Surrogate-model predictions

α-quartz silica, Fe interstitial adjacent to the N interstitial (Fe$_{i}$–N$_{i}$) by ML-HSE06 (remark: shallow levels aren't counted) -> (0/−) thermodynamic transition level below the conduction band edge 1.75 eV
rutile tin dioxide [P4$_{2}$/mnm, No. 136], F dopant on an O site adjacent to a Li dopant on a Sn site (F$_{O}$–Li$_{Sn}$) by estimated HSE06 (remark: shallow levels aren't counted) -> (−/2−) thermodynamic transition level below the conduction band edge 1.4 eV
sapphire (alumina), Mg dopant on an Al site adjacent to the Li interstitial (Mg$_{Al}$–Li$_{i}$) by estimated HSE06 (remark: shallow levels aren't counted) -> (+/0) thermodynamic transition level below the conduction band edge 7.77 eV
4H-SiC [P63mc], B on C's site next to interstitial Ni by estimated HSE06 (remark: shallow levels aren't counted) -> (+/0) thermodynamic transition level below the conduction band edge 2.19 eV
IGZO [P2/m, No. 10], Ti dopant on a Zn site adjacent to a Ga-site vacancy (Ti$_{Zn}$–V$_{Ga}$), an ordered alloy by surrogate HSE06 (remark: shallow levels aren't counted) -> (2+/0) thermodynamic transition level below the conduction band edge 2.07 eV
HfZrO4 [Pc], Al on Hf's site next to Fe on Hf's site, an ordered alloy by surrogate HSE06 (remark: shallow levels aren't counted) -> (2+/+) thermodynamic transition level below the conduction band edge 5.18 eV
ZB indium phosphide, O dopant on a P site adjacent to a Zr dopant on an In site (O$_{P}$–Zr$_{In}$) by ML-HSE06 (remark: shallow levels aren't counted) -> (+/0) thermodynamic transition level below the conduction band edge 0.38 eV
α-calcium fluoride, Na dopant on a Ca site adjacent to a Si dopant on a Ca site (Na$_{Ca}$–Si$_{Ca}$) by ML-HSE06 (remark: shallow levels aren't counted) -> (+/−) thermodynamic transition level below the conduction band edge 2.57 eV
rutile titanium dioxide [P4$_{2}$/mnm, No. 136], Mg dopant on a Ti site adjacent to a P dopant on a Ti site (Mg$_{Ti}$–P$_{Ti}$) by surrogate HSE06 (remark: shallow levels aren't counted) -> (−/3−) thermodynamic transition level below the conduction band edge 0.25 eV
β-gallium oxide, Li dopant on a Ga site adjacent to a Te dopant on an O site (Li$_{Ga}$–Te$_{O}$) by surrogate HSE06 (remark: shallow levels aren't counted) -> (4+/2+) thermodynamic transition level below the conduction band edge 2.75 eV
2H-MoS2 [P63/mmc], interstitial C next to interstitial vanadium (V, which isn't a vacancy) by surrogate HSE06 (remark: shallow levels aren't counted) -> (+/0) thermodynamic transition level below the conduction band edge 0.38 eV
zincblende aluminum arsenide [F$\bar{4}$3m, No. 216], As on the Al site adjacent to a Nb dopant on an Al site (As$_{Al}$–Nb$_{Al}$) by ML-HSE06 (remark: shallow levels aren't counted) -> (+/0) thermodynamic transition level below the conduction band edge 0.94 eV